Estimates, from a fitted model

The ML-estimated static dielectric constant ε(0) of Cd<sub>2</sub>EuO<sub>6</sub>Ta is 22.1 at ambient temperature. The ML-estimated static dielectric constant ε(0) of Fe<sub>2</sub>Mo<sub>3</sub>S<sub>9</sub>Se is 14.9 at ambient temperature. The ML-estimated static dielectric constant ε(0) of As<sub>2</sub>CaCu<sub>2</sub>O<sub>8</sub> is 9.4 at ambient temperature. The ML-estimated static dielectric constant ε(0) of CsO<sub>3</sub>Ta is 111 at ambient temperature.